formula & space group & method & largest clamped film e31f [C/m²] \\
\hline
CaBi2HfO6 & R3 & ML-DFT-r2SCAN & 6.4 \\
O₄PoSe & #9 & ML-DFT-r2SCAN & 1.76 \\
Cu₂₁Mn₃P₃Rh₂Se₂₆ & #4 & ML-DFT-r2SCAN & 0.184 \\
CFO₃RbSr & #187 & ML-DFT-r2SCAN & 0.073 \\
AsB₂Sb & #8 & ML-r2SCAN+rVV10 and r2SCAN & 0.262 \\
YbCrAsO6 & P42nm & ML-r2SCAN+U and HSE06 & 1.17 \\
Mg2Sn2AsP3 & C2 & ML-DFT-r2SCAN & 0.136 \\
ZnTi(PO4)2 & R3 & ML-r2SCAN+U and HSE06 & 0.41 \\